crystal; space group; system; theory; ionization potential [eV]
(130) BaCaSrSbAs surface; Cmc21; from the bulk band edges; ML-r2SCAN+rVV10; 3.26
(110) C8H10N4O5 surface; P-1; from the bulk band edges; ML-r2SCAN+rVV10; 6.06
(100) Be3(PO4)2 surface; P21/c; from the bulk band edges; ML-HSE06; 9.83
GdYGa2O6; Pmc21; (100) surface, from the bulk band edges; ML-r2SCAN; 6.67
(010) Sr2MgMoO6 double perovskite surface; P21/c; from the bulk band edges; ML-r2SCAN; 6.75
(111) antifluorite K2Te surface; -; from the bulk band edges; ML-r2SCAN+rVV10; 3.71
(001) Tl4UO2(CO3)3 surface; C2/c; from the bulk band edges; ML-r2SCAN; 6.14
(3-2-12) Zn3TeO4F4 surface; R-3; from the bulk band edges; ML-HSE06; 9.30